# Neural-network predictions for real and hypothetical materials

ML-r2SCAN gives Zn12Pd3Mn (P4/mmm, #123) an incompressibility of 121 GPa.
ML-HSE06 gives PtLiNaCl6 (P-31c, #163) a predicted Eg of 3.50 eV.